Within an ML model of a dielectric-dependent hybrid + spin-orbit coupling, β-Al0.5In0.25Ga1.25O3/β-Al1.25In0.25Ga0.5O3, coherently strained to (010)-oriented β-Al0.5In0.5GaO3 (remark: this method failed a lab check) is found to have a hole barrier from the first layer into the second of 0.25 eV.